# Neural-network predictions

- Au4CaPt [F-43m, no. 216]: ML-DFT (r2SCAN) stiffness coefficient c11 171 GPa
- Er2HfMgY2 [Pmma, no. 51]: ML-DFT (r2SCAN) stiffness coefficient c11 78 GPa
- HgNa2Pb [F-43m, no. 216]: ML-DFT (r2SCAN) stiffness coefficient c11 39 GPa
- Co4MnTe5 [P4/mmm, no. 123]: ML-DFT (r2SCAN) stiffness coefficient c11 77 GPa
- Al10Au6Cu4Hf9Mg6 [P4/mmm, no. 123]: ML-DFT (r2SCAN) stiffness coefficient c11 194 GPa
- AgIrRu5ScZr6 [P4/mmm, no. 123]: ML-DFT (r2SCAN) stiffness coefficient c11 308 GPa
- BeCr2MnO8 [P-3m1, no. 164]: ML-r²SCAN+U stiffness coefficient c11 149 GPa
- IrYZr [Cmcm, no. 63]: ML-DFT (r2SCAN) stiffness coefficient c11 165 GPa
- Au3NiZr2 [Pmm2, no. 25]: ML-DFT (r2SCAN) stiffness coefficient c11 222 GPa
- BiRa2S7Ta2 [C2/m, no. 12]: ML-r²SCAN+rVV10 stiffness coefficient c11 88 GPa
- AgV8 [I4/mmm, no. 139]: ML-DFT (r2SCAN) stiffness coefficient c11 232 GPa
- P2TeZn [P4/mmm, no. 123]: ML-DFT (r2SCAN) stiffness coefficient c11 135 GPa
- BaMg2AgF8 [P-1]: ML-DFT (r2SCAN) stiffness coefficient c11 94 GPa
- Si2SrY2 [P4/mbm, no. 127]: ML-DFT (r2SCAN) stiffness coefficient c11 116 GPa
- Pd6Si2Sn [P-6, no. 174]: ML-DFT (r2SCAN) stiffness coefficient c11 229 GPa
- PtS7Sc4 [C2/m, no. 12]: ML-DFT (r2SCAN) stiffness coefficient c11 111 GPa
- AgCo4Ga5 [P4/mmm, no. 123]: ML-DFT (r2SCAN) stiffness coefficient c11 217 GPa
- Zr2NiSc [P21/m]: ML-DFT (r2SCAN) stiffness coefficient c11 146 GPa
- CrCu2Pd2Pt2Rh2 [P4/mmm, no. 123]: ML-DFT (r2SCAN) stiffness coefficient c11 280 GPa
- EuCr2Se4 [Cccm]: ML-r²SCAN+rVV10 stiffness coefficient c11 111 GPa
- EuMgFeH4 [P213]: ML-DFT (r2SCAN) stiffness coefficient c11 105 GPa
- Sm3Cd3Si [C2/m]: ML-DFT (r2SCAN) stiffness coefficient c11 97 GPa
- Sn7Zn [Fm-3m, no. 225]: ML-DFT (r2SCAN) stiffness coefficient c11 67 GPa
- GaPt8 [Cmmm, no. 65]: ML-DFT (r2SCAN) stiffness coefficient c11 336 GPa